Neural-network predictions for materials that may not exist (not simulated directly):

compound, symmetry, method, vibrational Helmholtz energy A_vib at 50 K [meV/atom]
NaLuSiO4, Pnma, ML-r²SCAN, 75.8